Machine-learning estimates, not calculations

When the complex formed by a substitutional Sn impurity at the Ga site and an interstitial Cu atom in wurtzite gallium mononitride is calculated with surrogate HSE06, the binding energy of the complex (positive = bound) for Sn_Ga^{1+} + Cu_i^{1-} ⇌ (Sn_Ga-Cu_i)^{0} is 0.83 eV.

We ran estimated HSE06 on the complex formed by a substitutional Mn impurity at the Hf site and an interstitial N atom in m-hafnium(IV) oxide and found that its binding energy of the complex (positive = bound) for Fermi level at the host's own trapped hole's level is -0.31 eV.

When the complex formed by a substitutional Fe impurity at the Al site and a substitutional W impurity at the Al site in wurtzite aluminium nitride is calculated with ML-HSE06, the binding energy of the complex (positive = bound) for Fe_Al^{1-} + W_Al^{1-} ⇌ (Fe_Al-W_Al)^{2-} is 0.11 eV.

When the complex formed by a substitutional B impurity at the C site and a substitutional Re impurity at the C site in 4H-carborundum (space group P63mc) is calculated with ML-predicted HSE06, the binding energy of the complex (positive = bound) for B_C^{1-} + Re_C^{2+} ⇌ (B_C-Re_C)^{1+} is 1.21 eV.

We ran ML-estimated HSE06 on the complex formed by a substitutional La impurity at the Al site and a substitutional Mn impurity at the Al site in alpha-aluminum(III) oxide and found that its binding energy of the complex (positive = bound) for La_Al^{0} + Mn_Al^{0} ⇌ (La_Al-Mn_Al)^{0} is 0.43 eV.